Crystal & Functional & Remark & Static dielectric constant ε0 \\
\hline
glassy NbTiGaOx (Nb:Ti:Ga = 58:24:18) & ML-r²SCAN & a learned potential made the glass & 21.7 \\
glassy Si-Zr-Ta-Ca-O-N (cation ratio Si:Zr:Ta:Ca = 65:18:10:7, N/(N+O) = 0.28) & ML-r²SCAN & a learned potential made the glass & 9.6 \\
amorphous Zr67Co33 oxide & ML-r²SCAN & a learned potential made the glass & 21.4 \\
glassy zirconium tungsten oxide (W/(Zr+W) = 0.12) & ML-r²SCAN & a learned potential made the glass & 22.2 \\
glassy SiNaPOx (Si:Na:P = 58:29:13) & ML-r²SCAN & a learned potential made the glass & 5.07 \\
glassy Ge–As–Se (28 at.% Ge, 31 at.% As and 41 at.% Se) & ML-r²SCAN & a learned potential made the glass & 13.1 \\
glassy TaZrMgOx (Ta:Zr:Mg = 55:26:19) & ML-r²SCAN & a learned potential made the glass & 19.0 \\
glassy germanium aluminum tin barium oxide (Al/(Ge+Al+Sn+Ba) = 0.09, Sn/(Ge+Al+Sn+Ba) = 0.07, Ba/(Ge+Al+Sn+Ba) = 0.04) & ML-r²SCAN & a learned potential made the glass & 7.10 \\
amorphous Al43As33Ta24 & ML-r²SCAN & a learned potential made the glass & 16.0 \\
amorphous Nb95Te5 oxide & ML-r²SCAN & a learned potential made the glass & 24.9 \\
glassy HfBaOx (Hf:Ba = 74:26) & ML-r²SCAN & a learned potential made the glass & 16.7 \\
glassy Be–In–Te–Se (20 at.% Be, 19 at.% In, 30 at.% Te and 31 at.% Se) & ML-r²SCAN & a learned potential made the glass & 15.7 \\
glassy TiNbSiOx (Ti:Nb:Si = 54:28:18) & ML-r²SCAN & a learned potential made the glass & 19.9 \\
amorphous Hf64La23Ta13 oxide & ML-r²SCAN & a learned potential made the glass & 20.7 \\
glassy Ta–W–H (32 at.% Ta, 27 at.% W and 41 at.% H, 2.489 g/cc) & ML-r²SCAN & a learned potential made the glass & 16.9 \\
glassy Si-Al-Sr-O-N (cation ratio Si:Al:Sr = 59:28:13, N/(N+O) = 0.11) & ML-r²SCAN & a learned potential made the glass & 6.65 \\
amorphous Mo95Ta5 oxide & ML-r²SCAN & a learned potential made the glass & 14.1 \\
glassy Si-Ca-Ti-O-N (cation ratio Si:Ca:Ti = 67:21:12, N/(N+O) = 0.51) & ML-r²SCAN & a learned potential made the glass & 10.4 \\
glassy AlTiZrOx (Al:Ti:Zr = 51:25:24) & ML-r²SCAN & a learned potential made the glass & 16.4 \\
glassy Si-B-Y-Al-O-N (cation ratio Si:B:Y:Al = 66:13:14:7, N/(N+O) = 0.4) & ML-r²SCAN & a learned potential made the glass & 7.8 \\
amorphous Ag20As21Se59 & ML-r²SCAN & a learned potential made the glass & 18.8 \\
glassy AlSiTiOx (Al:Si:Ti = 59:23:18) & ML-r²SCAN & a learned potential made the glass & 9.0 \\
glassy Hf-Al-Si-O-N (cation ratio Hf:Al:Si = 81:13:6, N/(N+O) = 0.28) & ML-r²SCAN & a learned potential made the glass & 19.8 \\
glassy Al-Ge-Hf-O-N (cation ratio Al:Ge:Hf = 42:34:24, N/(N+O) = 0.1) & ML-r²SCAN & a learned potential made the glass & 11.3 \\
glassy CaPSiOx (Ca:P:Si = 46:28:26) & ML-r²SCAN & a learned potential made the glass & 8.1 \\
glassy InSiGeOx (In:Si:Ge = 49:32:19) & ML-r²SCAN & a learned potential made the glass & 10.0 \\
glassy As–Se–S (5 at.% As, 15 at.% Se and 80 at.% S) & ML-r²SCAN & a learned potential made the glass & 5.22 \\
glassy AlZrPSrOx (Al:Zr:P:Sr = 34:30:25:11) & ML-r²SCAN & a learned potential made the glass & 10.5 \\
glassy SiHfZnOx (Si:Hf:Zn = 51:26:23) & ML-r²SCAN & a learned potential made the glass & 8.5 \\
glassy Zr-Hf-Al-Si-O-N (cation ratio Zr:Hf:Al:Si = 46:23:20:11, N/(N+O) = 0.11) & ML-r²SCAN & a learned potential made the glass & 18.1 \\
amorphous Zn49Se34Ta17 & ML-r²SCAN & a learned potential made the glass & 15.9 \\
glassy silicon titanium oxide (Si₀.₅₆Ti₀.₄₄O₂) & ML-r²SCAN & a learned potential made the glass & 8.2 \\